# Estimates from a network trained on simulations for materials that may not exist

Q: What does ML-r2SCAN with hybrid band edges give for 4H-SiC with an a-Sc0.9La0.1O0.91N0.39 overlayer (remark: a learned potential made the glass; this method failed a lab check)?
A: The electron barrier is 0.03 eV.

Task: estimate the ML-HSE06 + spin-orbit coupling result for Si0.4375Ge0.5625/Si0.0625Ge0.90625Sn0.03125 on Si0.75Ge0.25(001) (remark: this method failed a lab check).
Answer: electron barrier from the first layer into the second 0.13 eV

Task: estimate the ML-r2SCAN result for a-SrO-Y2O3-Al2O3-SiO2 (molar ratio 48.6:22.3:12.8:16.2) (remark: a learned potential made the glass).
Answer: estimated gap with tail states 3.92 eV

Task: estimate the ML-r2SCAN result for PdAl6Si2 (P-62m).
Answer: formation energy -0.13 eV per atom

Task: estimate the ML-r2SCAN result for Zr in contact with SiGe (001).
Answer: interface energy -1.88 J/m²

Q: What does ML-r2SCAN+rVV10 give for Ag2 Cd1 Ge1 Se4 (No. 121)?
A: The mean lattice thermal conductivity with one isotope of each element at 300 K by the Boltzmann equation in r2SCAN is 0.50 W/(m K).

Task: estimate the ML-r2SCAN result for RhSn2 in contact with ZnSe (110).
Answer: interface energy 0.95 J/m²

Q: What does ML-HSE06 give for the (010) facet of Mg3 P4 Y2 (No. 14) (from the bulk band edges)?
A: The ionization energy is 4.63 eV.